| crystal | symmetry | system | functional | remark | result |
|---|---|---|---|---|---|
| a-Y0.82Sn0.1Hf0.08O1.59 | - | - | ML-r2SCAN+rVV10 | a learned potential made the glass | formation energy E_f -3.6 eV/atom |
| BaCa2SnS4 | P31, no. 144 | - | ML-r²SCAN | - | predicted energy gap 1.7 eV |
| silver(001) in contact with lanthanum oxyorthosilicate (−101) | - | - | ML-r2SCAN+rVV10 with HSE06 band edges | - | barrier height ΦBn 2.8 eV |
| a-Al2Ba2O5/silicon insulator-semiconductor interface | - | - | ML-r2SCAN with hybrid band edges | a learned potential made the glass; this method failed a lab check | conduction band offset (barrier for electrons) 1.6 eV |
| KTa0.75Nb0.25O3/La0.5Bi0.5GaO3 heterojunction (substrate: La0.5Bi0.5GaO3(001)) | - | - | an ML model of a dielectric-dependent hybrid + SOC | this method failed a lab check | ΔEc (La0.5Bi0.5GaO3 relative to KTa0.75Nb0.25O3) 1.4 eV |
| Zr3O2(110) slab | Cmc21, no. 36 | - | ML-RPBE | - | adsorption energy of OH calculated with the RPBE functional -2.1 eV |
| Th3Cr3Ag3GeS13 | P-1, no. 2 | - | ML-r²SCAN | without LO-TO splitting | highest phonon wavenumber at q = 0 (without LO–TO splitting) 373 cm⁻¹ |
| Bi3N on amorphous Al2O3 | - | - | ML-r²SCAN | a learned potential made the glass | unrelaxed W_sep 0.4 J m-2 |
| hafnium disilicide on cadmium selenide (0001) | - | - | ML-r²SCAN | - | interface energy per unit area -0.5 J m-2 |
| rhodium ditelluride–ML WSSe (Se side down) interface | - | - | ML-r2SCAN+rVV10 with HSE06 band edges | this method failed a lab check | barrier height ΦBn 1.5 eV |
| PtAu2Zn | P4mm | (210) surface | ML-r²SCAN | - | surface energy 1.2 J m-2 |
| Ce2PrGdCd2Ag3(011) slab | Cmcm, no. 63 | - | ML-r²SCAN | - | N adsorption energy (r2SCAN) -2.5 eV |